Read every value below as a machine-learned estimate of what the stated method would give, not as a calculation or measurement. Some random noise has been added.

When Pd occupying one Si site directly beside one F atom in an interstitial position in SiGe, ordered as zinc blende (the real alloy is random) is treated with surrogate HSE06, the binding energy (energy released when two neutral defects form a neutral pair) is about 1.2 eV.
For interstitial Zr trapped by a complex of one vacancy and three Be on adjoining lattice sites in germanium, the interstitial detachment energy (cost of moving the added interstitial far from the cluster, all species neutral) at the surrogate HSE06 level of theory is 2.3 eV.
Applied to one Ba atom in place of a host Si atom immediately neighbouring Ba substituting for Si in silicon (remark: all defects neutral), surrogate HSE06 gives the binding energy as about 2.2 eV.
What does surrogate HSE06 give for the binding energy (cost of moving the two defects far apart, all species neutral) of the nearest-neighbour configuration of the Sc_Si substitutional defect and vanadium at a site normally held by Si in SiGe (F-43m)? about 1.3 eV.
